formula & symmetry & theory & estimated band gap [eV] \\
\hline
C$_{15}$H$_{17}$PO$_2$S & P$\bar{1}$ & ML-hybrid DFT (HSE06) & 4.28 \\
TiTl2Ag2TeSe3 & P21/c & ML-hybrid DFT (HSE06) & 1.67 \\
BaBeTe$_2$ & I$\bar{4}$2d & ML-hybrid DFT (HSE06) & 1.93 \\
TlCoS2 & Pnnm & ML-hybrid DFT (HSE06) & 1.13 \\
BaY$_3$F$_{11}$ & P$\bar{1}$ & ML-GW (G0W0 from HSE06) & 11.26 \\
LiSc2Te4 & P-3m1 & ML-hybrid DFT (HSE06) & 0.00 \\
C$_{12}$H$_8$N$_6$ & P2$_1$/c & ML-DD-r²SCANH with spin-orbit coupling & 4.91 \\
C$_6$H$_{12}$O$_8$·H$_2$O & P$\bar{1}$ & ML-hybrid DFT (HSE06) & 6.45 \\
BaCdGeO$_4$ & Cm & ML-hybrid DFT (HSE06) & 3.99 \\
Cs3Mn2I8 & R-3m & ML-hybrid DFT (HSE06) & 0.00 \\
AlCd$_4$AsO$_{12}$ & Cmm2 & ML-hybrid DFT (HSE06) & 2.75 \\
Sr$_3$Cu$_2$RuO$_9$ & P$\bar{3}$m1 & ML-hybrid DFT (HSE06) & 0.05 \\
Ba$_2$PbRaO$_6$ & P$\bar{1}$ & ML-hybrid DFT (HSE06) & 2.49 \\
VMoSe$_5$ & P2$_1$/m & ML-hybrid DFT (HSE06) & 0.00 \\
BaSr$_3$CdO$_5$ & P6$_3$/mmc & ML-GW (G0W0 from r²SCAN) & 4.09 \\
Sr$_2$AuScO$_6$ & P31m & ML-hybrid DFT (HSE06) & 3.27 \\